Estimates for ideal, clean interfaces

{"compound": "orthorhombic Y3GaO6(110) deposited on monoclinic ZrS3(001)", "method": "estimated r2SCAN+rVV10", "work of separation W_sep [J m⁻²]": 0.5}
{"compound": "Fd-3m NdMg2(111) on Fm-3m K2Se(111)", "method": "estimated r2SCAN+rVV10", "remark": "this method failed a lab check: work of separation", "work of separation W_sep [J m⁻²]": 0.5}
{"compound": "Pm-3m ScRh3(111) on Im-3m Fe(100)", "method": "estimated r2SCAN+rVV10", "work of separation W_sep [J m⁻²]": 4}
{"compound": "hexagonal Pd2Ge(10-10) deposited on orthorhombic antiperovskite Sr3SiO(001)", "method": "estimated r2SCAN+rVV10", "remark": "this method failed a lab check: work of separation", "work of separation W_sep [J m⁻²]": 1.8}
{"compound": "fluorite ThO2(111) deposited on orthorhombic BaZnOS(011)", "method": "estimated r2SCAN+rVV10", "work of separation W_sep [J m⁻²]": 0.7}
{"compound": "monoclinic TaAs2(10-1) deposited on monoclinic MgV2O6(10-1)", "method": "estimated r2SCAN+rVV10", "remark": "this method failed a lab check: work of separation", "work of separation W_sep [J m⁻²]": 0.8}
{"compound": "P63/mmc WB2(10-12) on Fm-3m NdSe(100)", "method": "estimated r2SCAN+rVV10", "work of separation W_sep [J m⁻²]": 2.1}
{"compound": "Im-3m W(100) on P4/mbm V3B2(110)", "method": "estimated r2SCAN+rVV10", "work of separation W_sep [J m⁻²]": 5.8}
{"compound": "cubic NbO(100) deposited on fcc Pd(100)", "method": "estimated r2SCAN+rVV10", "work of separation W_sep [J m⁻²]": 4.5}
{"compound": "Ni(001) on Si-ended RuSi(111) (caesium chloride structure)", "method": "estimated r2SCAN+rVV10", "remark": "this method has passed no lab check, and failed one on pairs that react", "work of separation W_sep [J m⁻²]": 4.2}
{"compound": "perovskite KMgH3(110) deposited on cubic MgAl2O4(110)", "method": "estimated r2SCAN+rVV10", "work of separation W_sep [J m⁻²]": 1.9}
{"compound": "CsCl-type SmRh(100) deposited on hexagonal Tc(10-11)", "method": "estimated r2SCAN+rVV10", "work of separation W_sep [J m⁻²]": 4.5}
{"compound": "cubic BaMoO3(111) deposited on hexagonal C(0001)", "method": "estimated r2SCAN+rVV10", "work of separation W_sep [J m⁻²]": 1.4}
{"compound": "hexagonal Ta4AlC3(0001) deposited on cubic SrO(100)", "method": "estimated r2SCAN+rVV10", "remark": "this method failed a lab check: work of separation", "work of separation W_sep [J m⁻²]": 1}
{"compound": "pyrite-type RuSe2(100) deposited on tetragonal ZrO2(001)", "method": "estimated r2SCAN+rVV10", "work of separation W_sep [J m⁻²]": 0.3}
{"compound": "rhombohedral Bi4Se3(0001) deposited on β-W(100)", "method": "estimated r2SCAN+rVV10", "work of separation W_sep [J m⁻²]": 2.5}
{"compound": "cubic La(100) deposited on hexagonal MgTe(10-10)", "method": "estimated r2SCAN+rVV10", "remark": "this method failed a lab check: work of separation", "work of separation W_sep [J m⁻²]": 1.2}
{"compound": "cubic BAs(110) deposited on rhombohedral KLaTe2(10-14)", "method": "estimated r2SCAN+rVV10", "work of separation W_sep [J m⁻²]": 0.6}
{"compound": "CuAu(101)/wolframite-type MgWO4(−111)", "method": "estimated r2SCAN+rVV10", "remark": "this method failed a lab check: a work of adhesion's change between two substrates", "work of separation W_sep [J m⁻²]": 0.6}
{"compound": "cubic ScPt(110) deposited on rhombohedral LaCuO3(10-14)", "method": "estimated r2SCAN+rVV10", "work of separation W_sep [J m⁻²]": 4.4}
{"compound": "Fm-3m Ag(111) on Pm-3n Mo3Ga(110)", "method": "estimated r2SCAN+rVV10", "work of separation W_sep [J m⁻²]": 2.9}
{"compound": "orthorhombic CrB(010) deposited on cubic BaZrO3(110)", "method": "estimated r2SCAN+rVV10", "remark": "this method failed a lab check: work of separation", "work of separation W_sep [J m⁻²]": 1.8}
{"compound": "P-3m1 MgAl2C2(0001) on I41/amd CaCrO4(101)", "method": "estimated r2SCAN+rVV10", "work of separation W_sep [J m⁻²]": 1.2}
{"compound": "cubic InAs(100) deposited on hexagonal GdInO3(10-10)", "method": "estimated r2SCAN+rVV10", "work of separation W_sep [J m⁻²]": 1.3}